Estimates, from a fitted model

For each compound: ML-estimated refractive index n; ML-estimated volume per atom [Å³]; ML-estimated highest phonon frequency [cm-1]; ML-estimated characteristic Debye temperature [K]
NiNCl3O4 is 1.7, 18.09, 1666, 216
TlAg5P2O8 (C2/c) is 2.0, 14.52, 1029, 204
NaCaBeGe2O6F is 1.6, 12.42, 1028, 450
KSmP2H4CO7 is 1.6, 12.06, 2492, 342
NaNdSe2O8 is 1.7, 13.64, 908, 351
tetragonal Ba2Y0.3La0.7NbCe0.018O6.04 (I4/m) is 2.1, 15.74, 780, 360
SrAlBO4 is 1.6, 13.39, 1299, 464
Co2Cu2F7N is 1.6, 12.13, 897, 314